crystal, space group, theory, remark, result
Cd3MnSe4, P-43m, ML-r2SCAN and r2SCAN+rVV10, -, clamped-ion dielectric permittivity ε(∞) 6.27
PrMg2(111) contact on SiO2(001) [P43212], -, ML-r2SCAN+rVV10 with HSE06 band edges, this method failed a lab check; 4f levels left out, Schottky barrier to the conduction band 2.22 eV
amorphous As39Ge33Se28, -, ML-r2SCAN+rVV10, a learned potential made the glass, formation energy -0.01 eV/atom
melt-quenched amorphous Si0.37Zr0.34Al0.29O0.83N0.68, -, ML-r2SCAN+rVV10, a learned potential made the glass, dens. 3.96 g cm⁻³
Ba3PdSn2O9, P-3m1, ML-DFT-HSE06, -, predicted energy band gap 1.28 eV
LiPb2InBr6, R3, ML-DFT-HSE06, -, clamped-ion dielectric permittivity ε(∞) 4.53
melt-quenched amorphous Ta2O5-SiO2-HfO2-La2O3 (molar ratio 29.1:29.8:28.4:12.8), -, ML-r2SCAN+rVV10, a learned potential made the glass, dens. 6.72 g cm⁻³
amorphous Ge22Se68Te10, -, ML-r2SCAN with HSE06's shift, a learned potential made the glass; this method failed a lab check, predicted Tauc band gap 1.52 eV